Estimated by a model fitted to DFT

Calculations on orthorhombic V6Si5(010)/cubic RuGe(100) with ML-r²SCAN+rVV10 (remark: this method failed a lab check: work of separation) yield a work of separation of 3.47 J/m².
Calculations on cubic LaTe(100)/trigonal Te(10-10) with ML-r²SCAN+rVV10 (remark: this method failed a lab check: work of separation) yield a work of separation of 1.18 J/m².
Calculations on a film of Os(0001) on CeO2(111) with ML-r²SCAN+rVV10 (remark: this method failed a lab check: a work of adhesion's change between two substrates) yield a work of separation of 2.07 J/m².
With ML-r²SCAN+rVV10, we obtain for tetragonal Ba2ZrO4(110)/rhombohedral CuInO2(01-12) a work of separation of 0.97 J/m².
With ML-r²SCAN+rVV10, we obtain for cubic Laves phase NdMg2(111)/trigonal Sc2C(0001) a work of separation of 1.98 J/m².
With ML-r²SCAN+rVV10, we obtain for tetragonal TiAl(101)/monoclinic AlGa3N4(010) [wurtzite (11-20)] (remark: this method failed a lab check: work of separation) a work of separation of 2.64 J/m².
Calculations on cubic Si(111)/orthorhombic K2Se3(110) with ML-r²SCAN+rVV10 yield a work of separation of 1.43 J/m².
Calculations on tetragonal TaP(103)/cubic BeS(110) with ML-r²SCAN+rVV10 (remark: this method failed a lab check: work of separation) yield a work of separation of 0.49 J/m².
With ML-r²SCAN+rVV10, we obtain for a film of Fe(110) on La2SiO5(100) (remark: this method failed a lab check: a work of adhesion's change between two substrates) a work of separation of 1.2 J/m².
With ML-r²SCAN+rVV10, we obtain for C49 ZrSi2(010)/hexagonal close-packed Os(10-11) a work of separation of 5.71 J/m².
With ML-r²SCAN+rVV10, we obtain for Cmcm SrSn(111) on P63/mmc Os(10-11) a work of separation of 3.02 J/m².
Calculations on SiC(110) [F-43m]/rhombohedral NdAlO3(10-14) with ML-r²SCAN+rVV10 yield a work of separation of 3.11 J/m².